formula	symmetry	case	method	result
(041) orthorhombic Ca3Pd2O7 surface	Cmcm	from the bulk band edges	ML-HSE06	E_vac − E_VBM 6.21 eV
tetragonal Dy3CrN5	I4/mcm	-	ML-r2SCAN	K0 165 GPa